Estimates, from a fitted model

Columns: ML-estimated linear coefficient of thermal expansion [ppm/K]; ML-estimated bulk modulus [gigapascals]; ML-estimated enthalpy of formation ΔH_f [eV per atom]; ML-estimated room-temperature thermal conductivity [W/(m K)]
LaCu$_{13}$ is 15 121 -0.06 64
CuGa$_{4}$ is 18 76 -0.09 51
Ni0.15Ti0.85 is 10 118 -0.12 9.9
Mn$_{0.9}$Cd$_{0.1}$Co$_{2}$O$_{4}$ is 12 174 -1.6 4.53
Zr$_{0.7}$Nb$_{0.3}$ is 8.0 102 -0.05 12.7
Ce$_{2.1}$Tb$_{0.9}$AuC is 10 67 -0.57 3.59
Nd$_{5}$Ga$_{2}$C$_{3}$Se$_{6}$O$_{30}$ is 15 70 -2.1 1.55
AlCu$_{2}$Ag is 17 121 -0.11 141
Be$_{0.2}$Mg$_{0.8}$O is 11 165 -3.1 17.2
KSrF3 is 23 43.7 -3.7 3.16
Er3Co4Ge4 is 12 130 -0.65 9.4
Yb$_{3}$Zn$_{2}$ is 21 33.4 -0.30 18.6
rhombohedral SrGa$_{2}$SnS$_{6}$ (R3) is 11 39.3 -1.1 0.98
manganese(I) bromide is 26 23.1 -0.8 2.43
rhombohedral RbYTe$_{3}$O$_{8}$ (R$\bar{3}$) is 18 35.2 -1.9 1.20
rhombohedral Al$_{6}$As (R$\bar{3}$m) is 14 74 -0.10 32.0